Surrogate-model predictions

estimated r2SCAN+rVV10 gives a 4H SiC (10-10)/I4<sub>1</sub>/amd ThSiO<sub>4</sub> (110) junction a work per unit area to separate the interface into two free surfaces of 1.65 J m⁻².

estimated r2SCAN+rVV10 predicts that a Pm-3m Ti<sub>3</sub>AlN (100)/Im-3m W (110) junction has a work per unit area to separate the interface into two free surfaces of 4.21 J m⁻².

estimated r2SCAN+rVV10 gives a P-3m1 Sb<sub>2</sub>Te (0001)/Fm-3m CoSi<sub>2</sub> (110) junction a work per unit area to separate the interface into two free surfaces of 1.26 J m⁻².

estimated r2SCAN+rVV10 predicts that a Pm-3m MgPd (110)/Fm-3m TiC (100) junction has a work per unit area to separate the interface into two free surfaces of 1.9 J m⁻².

estimated r2SCAN+rVV10 predicts that a P4<sub>2</sub>/nmc HgI<sub>2</sub> (001)/Pm-3m BaZrO<sub>3</sub> (110) junction has a work per unit area to separate the interface into two free surfaces of 0.34 J m⁻².

estimated r2SCAN+rVV10 gives Fm-3m YP(100) on P-62m TaN(11-20) a work per unit area to separate the interface into two free surfaces of 1.15 J m⁻².

estimated r2SCAN+rVV10 predicts that a R-3m Bi (0001)/Fd-3m YIr<sub>2</sub> (100) junction has a work per unit area to separate the interface into two free surfaces of 1.62 J m⁻².

estimated r2SCAN+rVV10 predicts that a C2/c Ba<sub>2</sub>ZnO<sub>3</sub> (001)/I-42d MgGeAs<sub>2</sub> (100) junction has a work per unit area to separate the interface into two free surfaces of 1.36 J m⁻².

estimated r2SCAN+rVV10 gives a Pm-3m TbZn (100)/P6<sub>4</sub>22 TaSi<sub>2</sub> (10-10) junction a work per unit area to separate the interface into two free surfaces of 3.54 J m⁻².

estimated r2SCAN+rVV10 predicts that a Fm-3m DyH<sub>2</sub> (111)/C2/c LuNbO<sub>4</sub> (110) junction (remark: this method failed a lab check: work of separation) has a work per unit area to separate the interface into two free surfaces of 1.18 J m⁻².

estimated r2SCAN+rVV10 predicts that a P6<sub>2</sub>22 TaGe<sub>2</sub> (10-11)/I4/mmm Pt<sub>2</sub>Si (101) junction has a work per unit area to separate the interface into two free surfaces of 2.55 J m⁻².

estimated r2SCAN+rVV10 predicts that a Fd-3m MgCu<sub>2</sub> (100)/P4<sub>2</sub>/mnm MoO<sub>2</sub> (001) junction has a work per unit area to separate the interface into two free surfaces of 2.19 J m⁻².

estimated r2SCAN+rVV10 gives a Pmc2<sub>1</sub> AlInN<sub>2</sub> (100) [wurtzite (11-20)]/Pm-3m SrTiO<sub>3</sub> (110) junction a work per unit area to separate the interface into two free surfaces of 2.12 J m⁻².

estimated r2SCAN+rVV10 predicts that a Pm-3n Nb<sub>3</sub>Au (110)/Fm-3m Cu (110) junction has a work per unit area to separate the interface into two free surfaces of 4.43 J m⁻².

estimated r2SCAN+rVV10 predicts that an I4/mmm NbPd<sub>3</sub> (112)/P6<sub>3</sub>/mmc Nb<sub>2</sub>GaC (0001) junction has a work per unit area to separate the interface into two free surfaces of 4.67 J m⁻².

estimated r2SCAN+rVV10 predicts that a Fm-3m YB<sub>12</sub> (110)/Pnma CaTiO<sub>3</sub> (100) junction (remark: this method failed a lab check: work of separation) has a work per unit area to separate the interface into two free surfaces of 2 J m⁻².